Learned estimates of DFT results for real and hypothetical materials (not calculations)

[ML-r²SCAN+rVV10] K2AgRhCl6 [Fm-3m]: distance to the next conduction band = 1.47 eV
[ML-r²SCAN] YZrP2 [#160]: states at the Fermi level = 0.474 per eV per atom
[ML-r²SCAN] MgBa2(PO4)2 [#166]: Debye temperature = 434 K
[ML-r²SCAN] SrCa3Zn4 [P4/mmm]: interband ε2 (1 eV) = 10.3
[ML-r²SCAN] La2O2(O2) [#12], T = 300 K: lattice thermal diffusivity = 3.89 mm²/s
[ML-r²SCAN+rVV10] MgCa2Se3 [Imm2]: Young's modulus = 49.0 GPa
[ML-r²SCAN+rVV10] Re (0001)–Si-ended Ti3SiC2 (0001) (312 MAX structure) interface: spacing = 2.00 Å
[ML-r²SCAN + SOC] Li3Sc(LaO3)2 [#14]: conduction spin splitting coefficient α = 0.0000 eV Å